Surrogate-model predictions

ML-r²SCAN+rVV10 predicts that Fd-3m LuRh2(100) on P63/mmc Sr(0001) has a W$_{sep}$ of 2.37 J m⁻². ML-r²SCAN+rVV10 gives face-centered cubic Au(100) with a tetragonal WB(112) overlayer a W$_{sep}$ of 2.75 J m⁻². ML-r²SCAN+rVV10 gives C2/c LaNbO4(010) on P-43m Cu3VSe4(110) a W$_{sep}$ of 0.66 J m⁻². ML-r²SCAN+rVV10 predicts that orthorhombic MoO$_{3}$(100) with a TiSi$_{2}$(021) [Cmcm] overlayer (remark: this method failed a lab check: work of separation) has a W$_{sep}$ of 1.72 J m⁻². ML-r²SCAN+rVV10 predicts that Fm-3m Ac(110) on Pnnm OsSb2(110) (remark: this method failed a lab check: work of separation) has a W$_{sep}$ of 2.6 J m⁻². ML-r²SCAN+rVV10 predicts that In(101) on CeO2(110) (fluorite structure) (remark: this method failed a lab check: a work of adhesion's change between two substrates) has a W$_{sep}$ of 1.28 J m⁻². ML-r²SCAN+rVV10 predicts that cubic Mo$_{3}$Ga(110) with a cubic YPd$_{3}$(110) overlayer has a W$_{sep}$ of 4.36 J m⁻². ML-r²SCAN+rVV10 predicts that Pnma SrCaGe(001) on P41212 SiO2(101) has a W$_{sep}$ of 2.72 J m⁻². ML-r²SCAN+rVV10 gives face-centered cubic Pd(100) with a cubic SrPd$_{2}$(100) overlayer a W$_{sep}$ of 3.1 J m⁻². ML-r²SCAN+rVV10 gives cubic LaPt$_{2}$(111) with an α-Co$_{2}$Si(001) overlayer a W$_{sep}$ of 3.28 J m⁻². ML-r²SCAN+rVV10 gives TiGa3(101) on top of Cs2PtCl6(110) (remark: this method failed a lab check: work of separation) a W$_{sep}$ of 0.96 J m⁻². ML-r²SCAN+rVV10 gives cubic MgSe$_{2}$(100) with a tetragonal BiOI(001) overlayer a W$_{sep}$ of 0.2 J m⁻². ML-r²SCAN+rVV10 gives cubic InSb(100) with a cubic K$_{2}$O(110) overlayer a W$_{sep}$ of 1.07 J m⁻². ML-r²SCAN+rVV10 predicts that monoclinic Y$_{2}$GeO$_{5}$(20$\bar{1}$) with a tetragonal Sn(101) overlayer (remark: this method failed a lab check: work of separation) has a W$_{sep}$ of 0.55 J m⁻². ML-r²SCAN+rVV10 predicts that cubic HoTl(110) with a MAX-phase Zr$_{2}$InN(10$\bar{1}$0) overlayer has a W$_{sep}$ of 1.63 J m⁻². ML-r²SCAN+rVV10 gives orthorhombic CdP$_{2}$(100) with a cubic ScAl$_{3}$(110) overlayer (remark: this method failed a lab check: work of separation) a W$_{sep}$ of 1.36 J m⁻². ML-r²SCAN+rVV10 gives Immm K2PtS2(001) on Fm-3m GeTe(111) a W$_{sep}$ of 0.33 J m⁻². ML-r²SCAN+rVV10 gives tetragonal CuGaSe$_{2}$(103) with a full-Heusler Co$_{2}$FeAl(110) overlayer (remark: this method failed a lab check: work of separation) a W$_{sep}$ of 1.83 J m⁻². ML-r²SCAN+rVV10 predicts that spinel ZnRh$_{2}$O$_{4}$(110) with an orthorhombic InOF(101) overlayer has a W$_{sep}$ of 2.22 J m⁻². ML-r²SCAN+rVV10 predicts that trigonal AgScSe$_{2}$(10$\bar{1}$0) with a hexagonal ZnO(0001)A overlayer has a W$_{sep}$ of 1.22 J m⁻². ML-r²SCAN+rVV10 predicts that hexagonal WC(11$\bar{2}$0) with a TiSi$_{2}$(111) [Fddd] overlayer has a W$_{sep}$ of 3.48 J m⁻². ML-r²SCAN+rVV10 predicts that body-centered cubic Na(100) with a monoclinic Ni$_{3}$Sn$_{4}$(001) overlayer has a W$_{sep}$ of 1.02 J m⁻². ML-r²SCAN+rVV10 predicts that orthorhombic CaSnO$_{3}$(100) with a cubic LiBr(100) overlayer has a W$_{sep}$ of 0.65 J m⁻². ML-r²SCAN+rVV10 predicts that scheelite-type CaZnF$_{4}$(001) with a C49 ZrSi$_{2}$(001) overlayer (remark: this method failed a lab check: work of separation) has a W$_{sep}$ of 0.95 J m⁻².